Machine-learning estimates, not calculations

[ML-estimated r2SCAN+rVV10] cubic ScPd3(111)/TiSi2(010) [Fddd] interface: work of separation = 3.32 J/m^2
[ML-estimated r2SCAN+rVV10] tetragonal YB4(001)/cubic In2O3(100) interface (remark: this method failed a lab check: work of separation): work of separation = 3.17 J/m^2
[ML-estimated r2SCAN+rVV10] tetragonal Sn(100)/monoclinic LaTaO4(100) interface (remark: this method failed a lab check: work of separation): work of separation = 0.5 J/m^2
[ML-estimated r2SCAN+rVV10] cubic NbIr3(111)/hexagonal WS2(0001) interface (remark: this method failed a lab check: work of separation): work of separation = 1.39 J/m^2
[ML-estimated r2SCAN+rVV10] cubic Li2Se(111)/hexagonal Li3P(0001) interface: work of separation = 1.02 J/m^2
[ML-estimated r2SCAN+rVV10] cubic VTc(111)/rhombohedral KTbS2(0001) interface (remark: this method failed a lab check: work of separation): work of separation = 0.52 J/m^2
[ML-estimated r2SCAN+rVV10] cubic TaN(100)/orthorhombic LaAsTe(101) interface (remark: this method failed a lab check: work of separation): work of separation = 1.03 J/m^2
[ML-estimated r2SCAN+rVV10] trigonal Sm2O2S(0001)/tetragonal MgGeP2(100) interface: work of separation = 0.74 J/m^2
[ML-estimated r2SCAN+rVV10] hexagonal Hf(0001)/orthorhombic NiSb2(110) interface: work of separation = 3.44 J/m^2
[ML-estimated r2SCAN+rVV10] hexagonal Tc(0001)/cubic K2SiF6(111) interface (remark: this method failed a lab check: work of separation): work of separation = 0.41 J/m^2
[ML-estimated r2SCAN+rVV10] cubic Ca2Ta2O7(100)/monoclinic BiVO4(010) interface: work of separation = 1.21 J/m^2
[ML-estimated r2SCAN+rVV10] P63/mmc Nd(0001) on R-3m Ca2Pt3O8(0001) (remark: this method failed a lab check: work of separation): work of separation = 4.03 J/m^2